# Predictions of a model fitted to DFT

Ba$_{3}$LaP$_{3}$ (barium lanthanum phosphide) (Pnma, no. 62), T = 300 K by ML-r²SCAN+rVV10 => κ$_{lat}$ without phonon-isotope scattering 1.2 W/(m K)
Ni$_{2}$GeO$_{4}$ (Pnma, no. 62), T = 300 K by ML-r²SCAN+U => κ$_{lat}$ without phonon-isotope scattering 12 W/(m K)
Cd$_{2}$Zn$_{2}$Te$_{3}$S (C2, no. 5), temperature: 300 by ML-r²SCAN+rVV10 => isotopically pure average lattice thermal conductivity at 300 K (r2SCAN, BTE) 5 W/(m K)
Bi2MnPdO6 (C2/c), at 300 K by ML-r²SCAN+U => κ$_{lat}$ without phonon-isotope scattering 2.8 W/(m K)
CsKNaAlSbP (Ibam, no. 72) by ML-r2SCAN => isotopically pure average lattice thermal conductivity at 300 K (r2SCAN, BTE) 1.3 W/(m K)
Sr$_{9}$Bi$_{2}$Te$_{6}$ (strontium bismuth telluride) (P$\bar{3}$m1, no. 164), temperature: 300 by ML-r²SCAN+rVV10 => isotopically pure average lattice thermal conductivity at 300 K (r2SCAN, BTE) 2.0 W/(m K)
ZnCd2S3 (P63mc), at 300 K by ML-r²SCAN+rVV10 => κ$_{lat}$ without phonon-isotope scattering 9 W/(m K)
AgPtAsS2 (Cm) by ML-r²SCAN+rVV10 => isotopically pure average lattice thermal conductivity at 300 K (r2SCAN, BTE) 2.0 W/(m K)
olivine-type Mn$_{2}$SiSe$_{4}$, T = 300 K by ML-r2SCAN => κ$_{lat}$ without phonon-isotope scattering 1.7 W/(m K)
K$_{2}$ThGe$_{2}$O$_{6}$ (C2/m, no. 12), T = 300 K by ML-r2SCAN => κ$_{lat}$ without phonon-isotope scattering 2.4 W/(m K)
Na$_{4}$Tl$_{3}$Ge$_{3}$O$_{12}$Br (P$\bar{4}$3n, no. 218), T = 300 K by ML-r2SCAN => κ$_{lat}$ without phonon-isotope scattering 1.5 W/(m K)
NaGaCr$_{2}$O$_{4}$ (sodium gallium chromium oxide) (P$\bar{3}$m1, no. 164), T = 300 K by ML-r²SCAN+U => κ$_{lat}$ without phonon-isotope scattering 18 W/(m K)
NiCr2O6 (P-1) by ML-r2SCAN => isotopically pure average lattice thermal conductivity at 300 K (r2SCAN, BTE) 8 W/(m K)
MoTeSe (P63mc) by ML-r²SCAN+rVV10 => isotopically pure average lattice thermal conductivity at 300 K (r2SCAN, BTE) 23 W/(m K)
SbO(AsO$_{4}$) (P2$_{1}$2$_{1}$2$_{1}$, no. 19) by ML-r2SCAN => isotopically pure average lattice thermal conductivity at 300 K (r2SCAN, BTE) 6 W/(m K)
OsAsO (P2$_{1}$, no. 4) by ML-r²SCAN+rVV10 => isotopically pure average lattice thermal conductivity at 300 K (r2SCAN, BTE) 31 W/(m K)
BaIn$_{2}$Se$_{2}$S$_{2}$ (Cccm, no. 66), T = 300 K by ML-r²SCAN+rVV10 => κ$_{lat}$ without phonon-isotope scattering 2.4 W/(m K)
Ga$_{4}$SnSb$_{2}$Te (I$\bar{4}$2m, no. 121), T = 300 K by ML-r²SCAN+rVV10 => κ$_{lat}$ without phonon-isotope scattering 15 W/(m K)
GdMnAsO (P4/nmm), at 300 K by ML-r2SCAN => κ$_{lat}$ without phonon-isotope scattering 9 W/(m K)
Cu$_{3}$AgP$_{8}$ (copper silver phosphide) (Pnma, no. 62), temperature: 300 by ML-r²SCAN+rVV10 => isotopically pure average lattice thermal conductivity at 300 K (r2SCAN, BTE) 1.3 W/(m K)
ZrTeSe$_{4}$ (P4$_{2}$/nnm, no. 134), T = 300 K by ML-r²SCAN+rVV10 => κ$_{lat}$ without phonon-isotope scattering 3.2 W/(m K)
Al$_{4}$CdS$_{7}$ (aluminum cadmium sulfide) (P2$_{1}$2$_{1}$2, no. 18), T = 300 K by ML-r2SCAN => κ$_{lat}$ without phonon-isotope scattering 3 W/(m K)
Na4ZnGa12P10 (I-43m), temperature: 300 by ML-r2SCAN => isotopically pure average lattice thermal conductivity at 300 K (r2SCAN, BTE) 3.2 W/(m K)
Li3Lu6Na3Mg20S32 (R32), temperature: 300 by ML-r2SCAN => isotopically pure average lattice thermal conductivity at 300 K (r2SCAN, BTE) 3.0 W/(m K)